Every entry in this file is a machine-learned estimate of what the listed functional would return, not a calculated or measured result. Some random noise has been added.

Applied to the first-neighbour pair formed by the B_C substitutional defect and Y at a site normally held by C in diamond (remark: all defects neutral), ML-estimated HSE06 gives the defect-defect binding energy as 2.4 eV.
The entry for Co on a host lattice site and S at an interstitial site on neighbouring sites in silicon records the ML-estimated HSE06 binding energy (neutral pair relative to its separate neutral parts, positive if bound) as 1.3 eV.
Entry for an interface between Ir2Si and Si(111) containing substitutional Ge (remark: an idealized interface): ML-estimated r2SCAN segregation energy (best interface site versus semiconductor bulk, negative values favour pile-up) = about 0.0 eV.
Applied to GeO2 (P42/mnm) with Mo occupying one Ge site sitting right next to the H interstitial, ML-estimated HSE06 gives the pair stabilization energy (energy saved by combining two neutral defects into a neutral complex) as 2.7 eV.
The ML-estimated r2SCAN interfacial segregation energy (energy at the preferred interface site, taking the semiconductor interior as zero) for the Cr interstitial at the interface between Cu3Se2 and Si(001) (remark: an idealized interface) is -0.6 eV.
This section concerns an interstitial Ru atom at the interface of NbSi2 (CrSi2 type) on Ge(110) (remark: an idealized interface), whose segregation energy per atom (most stable interface position minus a position inside the semiconductor) in ML-estimated r2SCAN is -3.5 eV.
Based on ML-estimated r2SCAN, the segregation energy (negative when the best interface site is more stable than a site inside the semiconductor) for substitutional P on the Ge site located at the Ge(001)/LaSi2 boundary (remark: an idealized interface) is estimated at about -1.3 eV.
ML-estimated r2SCAN predicts the segregation energy per atom (most stable interface position minus a position inside the semiconductor) for one O atom in an interstitial position at an interface site in the IrSi/SiGe(001) stack (remark: an idealized interface) to be -0.22 eV.
Turning to the nearest-neighbour configuration of one H atom in place of a host S atom and one Se atom in place of a host S atom in monolayer MoS2, the ML-estimated HSE06 association energy (energy released on pairing, with all species neutral) amounts to about 0.6 eV.
What does ML-estimated r2SCAN give for the segregation energy of an interface between Nb3Rh and Si(110) containing the Co_i defect (remark: an idealized interface)? -2.0 eV.
Within the ML-estimated HSE06 approximation, the complex binding energy (sum of the two neutral formation energies minus that of the neutral pair) for an added Au atom on top of the layer immediately neighbouring an adsorbed Zr atom in monolayer MoSe2 takes the value 2.5 eV.
